Ag1 Ca5 Te4 [I4/m, No. 87]; ML-DFT-r2SCAN; unscreened Drude plasma energy: 1.6 eV
In3 La3 Rh2 [C2/m, No. 12]; ML-DFT-r2SCAN; ρ·λ: 25 ×10⁻¹⁶ Ω m²
Ca5InGaSn [I4/mcm]; ML-DFT-r2SCAN; longitudinal wave speed c_L: 4.2 km s⁻¹
BeNbNi4 [P6/mmm]; ML-DFT-PBEsol; DOS at E_F: 0.6 per eV per atom